Within ML-r2SCAN meta-GGA, tetragonal Y2Fe3RuSi4 (No. 115) is found to have a bulk modulus of elasticity of 132 GPa.

Within ML-r2SCAN meta-GGA, La2Cu7N12 (P-3) is found to have a bulk modulus of elasticity of 111 GPa.

orthorhombic ZrCrPt4 (No. 55) was studied in ML-r2SCAN meta-GGA, where its bulk modulus of elasticity equals 215 GPa.

hexagonal La5YIr3 (No. 193) was studied in ML-r2SCAN meta-GGA, where its bulk modulus of elasticity equals 57 GPa.

Within ML-r2SCAN meta-GGA, hexagonal SrCdTe4Al2 (No. 187) is found to have a bulk modulus of elasticity of 32 GPa.

Within ML-r2SCAN meta-GGA, hexagonal Mg14SeSI12Cl12 (No. 176) is found to have a bulk modulus of elasticity of 25 GPa.

orthorhombic ScPd3Sb2 (No. 65) was studied in ML-r2SCAN meta-GGA, where its bulk modulus of elasticity equals 111 GPa.

Within ML-r²SCAN+U, monoclinic AgCdF5 (No. 15) is found to have a bulk modulus of elasticity of 36 GPa.

rhombohedral KPt2S3 (No. 166) was studied in ML-r2SCAN meta-GGA, where its bulk modulus of elasticity equals 29 GPa.

rhombohedral Sn4Se2O3 (No. 160) was studied in ML-r²SCAN+rVV10, where its bulk modulus of elasticity equals 29 GPa.

Within ML-r²SCAN+rVV10, orthorhombic Ba3As4 (No. 43) is found to have a bulk modulus of elasticity of 36 GPa.

Within ML-r2SCAN meta-GGA, monoclinic Ca2Mg2Al (No. 15) is found to have a bulk modulus of elasticity of 32 GPa.

Within ML-r2SCAN meta-GGA, orthorhombic FeRh6B5 (No. 65) is found to have a bulk modulus of elasticity of 266 GPa.

Within ML-r2SCAN meta-GGA, BaZn6Al2 (P4/mmm) is found to have a bulk modulus of elasticity of 60 GPa.

monoclinic MnCrRh6 (No. 8) was studied in ML-r2SCAN meta-GGA, where its bulk modulus of elasticity equals 230 GPa.

Within ML-r2SCAN meta-GGA, monoclinic Ba5As4Sb4 (No. 12) is found to have a bulk modulus of elasticity of 33 GPa.

Within ML-r2SCAN meta-GGA, BiPd3Pt (Pm-3m) is found to have a bulk modulus of elasticity of 164 GPa.

Pt4AlGe3 (Pmn21) was studied in ML-r2SCAN meta-GGA, where its bulk modulus of elasticity equals 163 GPa.

Within ML-r2SCAN meta-GGA, tetragonal YFeCrMo2 (No. 119) is found to have a bulk modulus of elasticity of 126 GPa.

tetragonal Sc2Rh5P2 (No. 123) was studied in ML-r2SCAN meta-GGA, where its bulk modulus of elasticity equals 191 GPa.

Within ML-r2SCAN meta-GGA, orthorhombic RuPd5Al6 (No. 71) is found to have a bulk modulus of elasticity of 179 GPa.

monoclinic NiFe3Ga (No. 11) was studied in ML-r2SCAN meta-GGA, where its bulk modulus of elasticity equals 163 GPa.

Within ML-r²SCAN+U, orthorhombic Mg(MnO)2(PO4)2 (No. 39) is found to have a bulk modulus of elasticity of 102 GPa.

tetragonal Ir2RhAl (No. 123) was studied in ML-r2SCAN meta-GGA, where its bulk modulus of elasticity equals 285 GPa.

CuBe2AlSe4 (I-42m) was studied in ML-r2SCAN meta-GGA, where its bulk modulus of elasticity equals 78 GPa.

rhombohedral dinickel diphosphate (No. 160) was studied in ML-r²SCAN+rVV10, where its bulk modulus of elasticity equals 138 GPa.

Within ML-r2SCAN meta-GGA, tetragonal SrCaMgCu3O6 (No. 139) is found to have a bulk modulus of elasticity of 110 GPa.

Within ML-r²SCAN+rVV10, trigonal La2Au (No. 164) is found to have a bulk modulus of elasticity of 40 GPa.

Within ML-r²SCAN+rVV10, monoclinic SrAl2GeS6 (No. 15) is found to have a bulk modulus of elasticity of 30 GPa.

Within ML-r2SCAN meta-GGA, tetragonal Ni4Pt5 (No. 139) is found to have a bulk modulus of elasticity of 234 GPa.

Within ML-r2SCAN meta-GGA, orthorhombic MnPt2AuO6 (No. 65) is found to have a bulk modulus of elasticity of 195 GPa.

Within ML-r²SCAN+rVV10, orthorhombic Sr2GaSbSe5 (No. 36) is found to have a bulk modulus of elasticity of 45 GPa.